compound, symmetry, method, static permittivity
CuHfO₃, R3̄c, ML-r2SCANh, 28.1